Machine-learning estimates, not calculations

iron platinum (001) [P4/mmm] on a barium titanate (110) [P4mm] substrate by surrogate r²SCAN+rVV10 (remark: this method failed a lab check: work of separation) → work of separation 1.5 J/m²
Cu(001) on HfC(001) (rock salt structure) by surrogate r²SCAN+rVV10 (remark: this method has passed no lab check, and failed one on pairs that react) → work of separation 2.5 J/m²
KLaO₂(10-14) [R-3m] on a Bi₂TeO₆(010) [Cmce] substrate by surrogate r²SCAN+rVV10 → work of separation 1.3 J/m²
barium hexafluorogermanate (10-10) [R-3m] on a hafnium oxide (001) [P4₂/nmc] substrate by surrogate r²SCAN+rVV10 → work of separation 0.4 J/m²
CuAu(101) on Sc-ended ScB2(0001) (aluminium diboride structure) by surrogate r²SCAN+rVV10 (remark: this method has passed no lab check, and failed one on pairs that react) → work of separation 3.4 J/m²
HoHg(111) [Pm-3m] on a tetraindium tritelluride (010) [Pnnm] substrate by surrogate r²SCAN+rVV10 (remark: this method failed a lab check: work of separation) → work of separation 1.7 J/m²
copper(II) sulfide (0001) [P6₃/mmc] on an iridium(111) [Fm-3m] substrate by surrogate r²SCAN+rVV10 → work of separation 2.4 J/m²
NiMnSb(100) [F-43m] on a tantalum tetratelluride (100) [P4/mcc] substrate by surrogate r²SCAN+rVV10 → work of separation 1.5 J/m²